Rh3Al (P63/mmc, No. 194)
functional: ML-r²SCAN
magnetic moment: 0.00 Bohr magnetons per atom

MgZr6ScN9 (P-1, No. 2)
functional: ML-r2SCAN+rVV10
magnetic moment: 0.00 Bohr magnetons per atom

AgBrF (P21/c, No. 14)
functional: ML-HSE06
magnetic moment: 0.00 Bohr magnetons per atom

Ca3Rh2Ag3 (Cmcm, No. 63)
functional: ML-r2SCAN+rVV10
magnetic moment: 0.00 Bohr magnetons per atom